Machine-learning estimates, not calculations

crystal, method, remark, work of separation [J/m²]
tetragonal TiAl (110) on cubic Ir (110), estimated r2SCAN+rVV10, -, 5.8
cubic BaF2 (111) on orthorhombic Sn2S3 (001), estimated r2SCAN+rVV10, -, 0.3
cubic Ba3SnO (100) on α-Al (100), estimated r2SCAN+rVV10, -, 1.4
hexagonal Ta2AlC (0001) on tetragonal TiAl (101), estimated r2SCAN+rVV10, -, 4.6
Cmcm CaAg(001) on P42/mnm NiF2(100), estimated r2SCAN+rVV10, this method failed a lab check: work of separation, 0.8
Li (110)/N-terminated TaN (0001) (tungsten carbide structure), estimated r2SCAN+rVV10, "this method has passed no lab check, and failed one on pairs that react", 4.1
Pm-3m NbO(100) on Fm-3m CsH(100), estimated r2SCAN+rVV10, this method failed a lab check: work of separation, 0.8
monoclinic Ni3Sn4 (001) on tetragonal Co2B (101), estimated r2SCAN+rVV10, -, 3.3
rhombohedral Sb2Te2Se (0001) on rhombohedral B (10-11), estimated r2SCAN+rVV10, -, 1.7
H-phase Ti2AlN (0001) on trigonal NiTe2 (0001), estimated r2SCAN+rVV10, -, 3
cubic NbC (100) on orthorhombic KAs (001), estimated r2SCAN+rVV10, this method failed a lab check: work of separation, 0.5
tetragonal TiH2 (101) on orthorhombic Ag3AsS4 (010), estimated r2SCAN+rVV10, this method failed a lab check: work of separation, 1.2
Cu3Au (111)/B-terminated ScB2 (11−21) (aluminium diboride type), estimated r2SCAN+rVV10, "this method has passed no lab check, and failed one on pairs that react", 3.3
cubic NaCl (100) on tetragonal AgLaOS (001), estimated r2SCAN+rVV10, -, 0.7
R-3 ZnPdF6(0001) on P63/mmc BaAgSb(0001), estimated r2SCAN+rVV10, -, 2.4
Co2Si-type Ni2Ge (001) on orthorhombic Ca2Ge (001), estimated r2SCAN+rVV10, this method failed a lab check: work of separation, 2.4
Fd-3m CoAl2O4(100) on P21/c NdS2(100), estimated r2SCAN+rVV10, -, 1.8
rhombohedral Ga2O3 (01-12) on cubic BeSe (100), estimated r2SCAN+rVV10, -, 2
Cmmm Ta5B6(111) on Fm-3m SrSe(100), estimated r2SCAN+rVV10, this method failed a lab check: work of separation, 1.3
P21/c SrBiO3(011) on Pnnm RuP2(001), estimated r2SCAN+rVV10, -, 1.5
cubic Cu3Au (111) on tetragonal CoPt (001), estimated r2SCAN+rVV10, -, 3.4
hexagonal Nb2AlC (0001) on Fe2P-type Pd2Si (10-10), estimated r2SCAN+rVV10, -, 4.4
orthorhombic Sr2Ge (100) on rhombohedral MgCN2 (01-12), estimated r2SCAN+rVV10, -, 0.7
La(001) on WB(110) (α-MoB structure), estimated r2SCAN+rVV10, "this method has passed no lab check, and failed one on pairs that react", 2.9